Estimates, from a fitted model

# ML-estimated volume per atom [Å³]; ML-estimated thermal conductivity k [W/(m K)]; ML-estimated bulk modulus K [GPa]; ML-estimated highest phonon frequency [cm⁻¹]; ML-estimated elastic modulus [GPa]
Eu5Cd2Ru5F | 22, 4.8, 76, 265, 85
BaSeF<sub>6</sub> | 15.6, 1.0, 33, 596, 39.7
CsV<sub>3</sub>CdAs<sub>2</sub>O<sub>14</sub> | 14.9, 2.0, 52, 1036, 73
tetragonal PrBi<sub>2</sub>ISe<sub>4</sub> [P4/mmm] | 30, 0.53, 39, 179, 46.2
Fe<sub>2</sub>Ag<sub>2</sub>Bi<sub>2</sub>S<sub>3</sub>Br<sub>8</sub> | 28, 0.48, 24, 318, 25.7
SnGe<sub>2</sub>Sb<sub>2</sub>Te<sub>6</sub> | 30, 0.56, 37, 179, 50.0
PrSnAu2 [Fm-3m] | 22, 17, 90, 138, 59
BIr | 10.3, 35, 280, 591, 233
Pd<sub>2</sub>Si<sub>2</sub>Sm | 17.2, 30, 140, 408, 153
H3InC3N2Cl2 | 15.1, 1.7, 12, 3156, 16.8
C<sub>4</sub>H<sub>2</sub>CoBr<sub>2</sub>S<sub>2</sub> | 18.1, 2.0, 11, 2793, 16.9
H<sub>8</sub>SeS<sub>4</sub>O<sub>2</sub>F<sub>4</sub> | 12.7, 0.9, 12, 2556, 15.6
ScCs3Co2O6 | 18.7, 1.7, 55, 697, 62
Hg<sub>4</sub>Ge<sub>6</sub>Cl<sub>6</sub>O<sub>13</sub> | 16.9, 1.6, 50, 846, 52
TbIO | 24, 2.9, 41, 488, 58
monoclinic Cs<sub>2</sub>AgAs<sub>2</sub> [P2<sub>1</sub>/c] | 36, 0.57, 16, 257, 20.7